Output of a DFT surrogate for materials that may not exist:

We ran ML-r2SCAN with HSE06 band edges on interstitial O in SiO2 in C2/m (remark: further charges may be stable) and found that its (+/0) level relative to the valence band maximum is 1.0 eV.
When Bi2SeS2 in R-3m, no. 166 (300 K) is calculated with ML-r2SCAN, the lattice thermal conductivity κ_pure of isotopically pure material is 2.2 W/mK.
We ran ML-r2SCAN on crystalline NbTiN2 on ZrO2, with 2 interfacial O atoms per nm² (remark: a learned potential made the glass; this method failed a lab check) and found that its Φm,eff is 4.2 eV.
We ran ML-HSE06 on SrHgAs2O7 in P-1, no. 2 and found that its estimated E_gap is 3.2 eV.
We ran ML-r2SCAN on amorphous InGaScOx (In:Ga:Sc = 57:31:12) (remark: a learned potential made the glass) and found that its static relative permittivity εr is 15.
We ran ML-HSE06 on the Al_Mg defect in ordered Mg0.25Zn0.75O in Cm, no. 8 (remark: further charges may be stable) and found that its (+/0) level relative to the valence band maximum is 3.1 eV.
When InSi2HgPd2Pb3 in I4/mmm is calculated with ML-r2SCAN, the plasma energy is 4.8 eV.
When the interface between Nb (110) and C54-type TiSi2 (001) is calculated with ML-r2SCAN+rVV10 (remark: this method failed a lab check), the ideal work of separation (W_sep) is 4.3 J/m².
When AgNbO3/PbTiO3, strained to NdGaO3 (001) is calculated with an ML model of a dielectric-dependent hybrid + SOC (remark: this method failed a lab check), the conduction-band edge of the second layer above that of the first layer is 0.5 eV.
When MgTe/CdS0.1875Te0.8125, strained to CdTe (110) is calculated with ML-HSE06 + SOC (remark: this method failed a lab check), the valence-band edge of the first layer above that of the second layer is -0.6 eV.
When La3Zr7Be2Tl2(20-1) surface in C2, no. 5 is calculated with ML-r2SCAN, the work function is 3.3 eV.
We ran ML-r2SCAN+U on Cr9O14 in R32, no. 155 and found that its E_f is -2.3 eV per atom.